# Estimates from a network trained on simulations for possibly hypothetical materials

Crystal  Symmetry  Case  Theory  Remark  Result
Zn4Si  P-62c  -  ML-DFT (r2SCAN)  -  shear modulus μ 30 GPa
AgMg(110) bonded to sodium chloride (001) (rock salt type)  -  -  ML-r2SCAN+rVV10  this method failed a lab check  ideal work of separation (W_sep) 0.3 J/m²
tetragonal SnIn2ZnP4  #121  missing In atom  ML-r2SCAN with HSE06 band edges  further charges may be stable  trap level E_t − E_v (0/1+) 1.1 eV
junction between MgSeTe (25% Te) and AlGaSb (62.5% Al) (substrate: GaSb(001))  -  -  ML-HSE06 + SOC  this method failed a lab check  CBM of the second layer relative to the first layer 0.2 eV
monoclinic Ga2Te5 (110) surface  #12  -  ML-r2SCAN+rVV10  -  ionization energy 5.1 eV
monoclinic WGdO4Br  #12  -  ML-DFT (r2SCAN)  -  effective mass (holes) 1.2 m0
palladium(111)/zirconium trisulfide monolayer contact  -  -  ML-r2SCAN+rVV10 with HSE06 band edges  this method failed a lab check  barrier height Φ_Bn 0.4 eV
tetragonal Au7SnIn8Sr3Ba2 (103) surface  #115  -  ML-DFT (r2SCAN)  -  WF 3.5 eV
a-B22.2Ge8.8La7.3O61.8  -  -  ML-r2SCAN+rVV10  a learned potential made the glass  formation energy per atom (E_form) -2.6 eV atom⁻¹
tetragonal Bi6Os4Ca  #121  osmium–bismuth anti-site defect pair, charge: 0  ML-DFT (r2SCAN)  -  antisite pair formation energy (nearby sites) 2.9 eV
Li2ZnSiTe4  I-4  -  ML-DFT (r2SCAN)  without LO-TO splitting  top zone-centre optical mode 379 cm⁻¹
Ni3Sb on Ge(111)  -  -  ML-DFT (r2SCAN)  -  interface energy 0.3 J/m²
orthorhombic Ga3In6Sb7Te3  #44  -  ML-r2SCAN+rVV10  -  shear modulus μ 22 GPa
monoclinic Ta2AgTe4  #6  -  ML-DFT (r2SCAN)  -  shear modulus μ 24 GPa
ScCu contact to gallium arsenide (110)  -  -  ML-DFT (r2SCAN)  -  interface energy -1.1 J/m²
Ir3Ba on a-HfSiO4  -  -  ML-DFT (r2SCAN)  a learned potential made the glass  unrelaxed work of adhesion 1.4 J/m²